Learned estimates of DFT results for materials that may not exist (not simulated directly)

- amorphous SiO2–HfO2 dielectric stack incorporating a layer of P–Li–O with cation fractions of 75% P and 25% Li: ML-r²SCAN (remark: a learned potential made the glass; this method failed a lab check; the HfO2 is largely crystalline) threshold voltage shift ΔV_th -0.706 V
- amorphous SiO2–HfO2 dielectric stack incorporating a layer of Te–V–O with cation fractions of 50% Te and 50% V: ML-r²SCAN (remark: a learned potential made the glass; this method failed a lab check; the HfO2 is largely crystalline) threshold voltage shift ΔV_th -0.665 V